* Nb3Ga/H-terminated diamond (100) contact: ML-r²SCAN with HSE06 band edges (remark: this method failed a lab check) Schottky barrier to the conduction band 4.9 eV
* CuS/Si (100) contact, with Sb segregation: ML-r²SCAN with HSE06 band edges (remark: this method failed a lab check) Schottky barrier to the conduction band 0.2 eV
* Ta2Se on ZnO(0001): ML-r²SCAN with HSE06 band edges (remark: this method failed a lab check) Schottky barrier to the conduction band -0.7 eV
* LaIr2/AlN (000-1) contact: ML-r²SCAN with HSE06 band edges (remark: this method failed a lab check) Schottky barrier to the conduction band 2.8 eV
* TaNi2Ga on ZnO(0001): ML-r²SCAN with HSE06 band edges (remark: this method failed a lab check) Schottky barrier to the conduction band -0.7 eV
* Pd5B2 on SiGe(110): ML-r²SCAN with HSE06 band edges (remark: this method failed a lab check) Schottky barrier to the conduction band 0.7 eV
* Dy/β-Ga2O3 (001) contact: ML-r²SCAN with HSE06 band edges (remark: this method failed a lab check; 4f levels left out) Schottky barrier to the conduction band -0.1 eV
* WSi2/ZnO (0001) contact: ML-r²SCAN with HSE06 band edges (remark: this method failed a lab check) Schottky barrier to the conduction band -0.6 eV
* ReB2/β-Ga2O3 (100) contact: ML-r²SCAN with HSE06 band edges (remark: this method failed a lab check) Schottky barrier to the conduction band 0.2 eV
* FeCo2Ga on Si(110), with segregated Al: ML-r²SCAN with HSE06 band edges (remark: this method failed a lab check) Schottky barrier to the conduction band 0.5 eV
* RhSi/GaN (0001) contact: ML-r²SCAN with HSE06 band edges (remark: this method failed a lab check) Schottky barrier to the conduction band 0.8 eV
* NbB/BP (001) contact: ML-r²SCAN with HSE06 band edges (remark: this method failed a lab check) Schottky barrier to the conduction band 1.2 eV
* ZrRuSi/Ga2AsSb (001) contact: ML-r²SCAN with HSE06 band edges (remark: this method failed a lab check) Schottky barrier to the conduction band 0.1 eV
* PtAl2 on AlGaN2(10-10): ML-r²SCAN with HSE06 band edges (remark: this method failed a lab check) Schottky barrier to the conduction band 1.9 eV
* TiSe/InP (110) contact: ML-r²SCAN with HSE06 band edges (remark: this method failed a lab check) Schottky barrier to the conduction band 0.4 eV
* In/c-BN (110) contact: ML-r²SCAN with HSE06 band edges (remark: this method failed a lab check) Schottky barrier to the conduction band 2.0 eV
* ZrRu2/SiGe (110) contact: ML-r²SCAN with HSE06 band edges (remark: this method failed a lab check) Schottky barrier to the conduction band 0.6 eV
* MoRh3/CdTe (001) contact: ML-r²SCAN with HSE06 band edges (remark: this method failed a lab check) Schottky barrier to the conduction band 0.6 eV
* Ti3SiC2/6H-SiC (000-1) contact: ML-r²SCAN with HSE06 band edges (remark: this method failed a lab check) Schottky barrier to the conduction band 0.2 eV
* MgRh/β-Ga2O3 (-201) contact: ML-r²SCAN with HSE06 band edges (remark: this method failed a lab check) Schottky barrier to the conduction band 0.0 eV
* Hf3Rh5/GaAs (100) contact: ML-r²SCAN with HSE06 band edges (remark: this method failed a lab check) Schottky barrier to the conduction band 0.6 eV
* OsO2 on CdTe(001): ML-r²SCAN with HSE06 band edges (remark: this method failed a lab check) Schottky barrier to the conduction band 0.7 eV
* WB2/ZnO (000-1) contact: ML-r²SCAN with HSE06 band edges (remark: this method failed a lab check) Schottky barrier to the conduction band -0.2 eV
* TiZn3 on diamond(001): ML-r²SCAN with HSE06 band edges (remark: this method failed a lab check) Schottky barrier to the conduction band 4.0 eV